Output of a DFT surrogate for possibly hypothetical materials

## rhombohedral Hf2ZrW2C5 (R-3m)
ML-r²SCAN results
Drude plasma frequency: 3.38 eV

## cubic ScAgAuIn (F-43m)
ML-r²SCAN results
Drude plasma frequency: 5.12 eV

## Mn4AlGa7Sn4 (C2/m)
ML-r²SCAN results
Drude plasma frequency: 3.17 eV

## YNi2Pt3 (P6/mmm)
ML-r²SCAN results
Drude plasma frequency: 4.55 eV

## monoclinic TaPt8Al2 (C2/m)
ML-r²SCAN results
Drude plasma frequency: 3.14 eV

## orthorhombic Sr2BGe3 (Fmmm)
ML-r²SCAN results
Drude plasma frequency: 3.29 eV

## orthorhombic ScFeGa (Imma)
ML-r²SCAN results
Drude plasma frequency: 3.95 eV

## monoclinic Y3InCu2Ru2 (Pc)
ML-r²SCAN results
Drude plasma frequency: 2.78 eV

## Mg4AuGa3 (Pmm2)
ML-r²SCAN results
Drude plasma frequency: 6.39 eV

## La4Zn3Ge (P4/mmm)
ML-r²SCAN results
Drude plasma frequency: 3.08 eV

## La3MgRh2 (P-43m)
ML-r²SCAN results
Drude plasma frequency: 2.90 eV

## orthorhombic CaCo2GeC (Cmcm)
ML-r²SCAN results
Drude plasma frequency: 2.95 eV

## monoclinic ZrAu3Ge2 (C2/m)
ML-r²SCAN results
Drude plasma frequency: 3.22 eV

## monoclinic Zr7Al3Rh2 (Cm)
ML-r²SCAN results
Drude plasma frequency: 2.35 eV

## orthorhombic La2PdGe3 (Pmm2)
ML-r²SCAN results
Drude plasma frequency: 2.89 eV

## hexagonal Zr10Te3Bi3 (P-62m)
ML-r²SCAN results
Drude plasma frequency: 2.66 eV